Properties predicted by machine learning:

Formula & Method & φ$_{Bn}$ [eV] \\
\hline
Fe(110) on PbF2(111) (fluorite structure) & ML-r2SCAN+rVV10 with HSE06 band edges & 2.25 \\
Cu(111)/Y$_2$SiO$_5$($\bar{1}$11) interface & ML-r2SCAN+rVV10 with HSE06 band edges & 3.05 \\